Calculated results with some random noise added

InGaZnO4 (space group P2/m), vacancy of In next to interstitial H, an ordered alloy | approximate HSE | binding energy (positive if they attract) (v_In(-2) + H_i(+1) → v_In–H_i(-1)) 2.2 eV
cubic Sc2O3, aluminum–vacancy complex (Al_Sc–V_Sc) | approximate HSE | binding energy (positive if they attract) (Fermi level at mid-gap) 0.01 eV
zinc-blende GaAs (space group F-43m), N on As's site next to Si on As's site | approximate HSE | binding energy (positive if they attract) (between neutral defects) 0.41 eV
zinc-blende SiGe (space group F-43m), P on Ge's site next to a vacancy of Ge, an ordered alloy | approximate HSE (remark: P_Ge–v_Ge(0) can rearrange into a lower defect; P_Ge–v_Ge can rearrange into a lower defect; v_Ge(-1) can rearrange into a lower defect) | binding energy (positive if they attract) (P_Ge(+1) + v_Ge(-1) → P_Ge–v_Ge(0)) 0.77 eV